Rough figures, taken from calculations and perturbed at random.

As for interfacial Sc occupying Al or Ga lattice sites in the AlN/GaN(0001) heterostructure (2.85 × 10¹⁴ atoms per square centimeter), the segregation energy from bulk AlN with approximate DFT-HSE06 comes out at -0.07 eV.
In approximate r2SCAN+rVV10 with HSE06 band edges, the CBO (SnO2 relative to BeSiN2) associated with the tetragonal SnO2(101)/orthorhombic BeSiN2(100) heterojunction is about -4.2 eV.
At the approximate HSE06 (VASP, unrelaxed, k points: 2, spin orbit: False) level, the segregation energy with respect to a bulk site for Sn for Ge in plane 1 (site 3, with 1 Ti, 2 Ge and 1 Si as neighbours) at a contact of amorphous Ti0.33(Si,Ge)0.67 on Si0.5Ge0.5, sample 2 is -0.7 eV.
The VBO (Cu2WS4 relative to SnS) obtained with approximate r2SCAN+rVV10 with HSE06 band edges for 1L-SnS/1L-Cu2WS4 (remark: this method failed a lab check: barrier for holes) is about -1.1 eV.
Method: approximate r2SCAN with HSE06 band edges; property: p-type SBH; structure: Cu2As on SiGe(001) (remark: this method failed its lab check); value: 0.9 eV.
The short answer is that the approximate DFT-HSE06 pairing energy (neutral pair from neutral constituents, energy released on pairing) for a hydrogen interstitial defect adjacent to a sulfur-on-nitrogen substitution in alpha-GaN is about 1.78 eV.
This section concerns Li_i at the Ge/Si(111) heterointerface (1.95 × 10¹⁴ atoms per square centimeter), whose E_seg (from bulk Ge) in approximate DFT-r2SCAN is about -0.1 eV.
According to approximate DFT-HSE06, the E_CBM - E(2+/0) for a sulfur-on-oxygen substitution adjacent to a sulfur-on-oxygen substitution in B4 ZnO equals 2.07 eV.
Within the approximate DFT-HSE06 approximation, the highest transition state energy for dopant hopping for vacancy-assisted diffusion of substitutional germanium on aluminum sites in zinc-blende AlAs (q = -2) takes the value 2.6 eV.
For an arsenic-on-nitrogen substitution in alpha-GaN, approximate DFT-r2SCAN gives the E(+/0) - E_VBM as -0.13 eV.
With exchange and correlation described by approximate DFT-r2SCAN, the highest transition state energy for dopant hopping for vacancy-assisted diffusion of substitutional oxygen on nitrogen sites in rock-salt TiN is about 2.53 eV.
[approximate DFT-r2SCAN] The upper bound for the barrier height of long-range 3-D migration for Cu migration by the interstitial mechanism in GeO2 (P42/mnm, rutile, charge +1) is 1.34 eV.
With exchange and correlation described by approximate DFT-r2SCAN, the E_m along [0 1 0] for vacancy-assisted diffusion of substitutional aluminum on nickel sites in orthorhombic NiSi is about 2.38 eV.
For the migration energy in the (1 0 0) plane of Pd_i migration in monoclinic ZrO2 (q = +2), approximate DFT-r2SCAN yields 3.99 eV.
Approximate DFT-HSE06 predicts the impurity energy difference (In0.25Ga0.75N bulk minus GaN bulk) for Sn in place of Ga or In at the interface of In0.25Ga0.75N on GaN(0001) (2.85×10¹⁴ per cm²) to be -0.26 eV.
The approximate DFT-r2SCAN upper limit of the migration energy within the (1 0 0) plane for vacancy-assisted diffusion of substitutional arsenic on nitrogen sites in orthorhombic Si2N2O (q = +1) (remark: The program warned of excitonic_instability at the lowest form or on the highest hop, so an electronic state may not be the lowest; At the highest saddle the closed shell isn't the lowest electronic state) is about 5.1 eV.
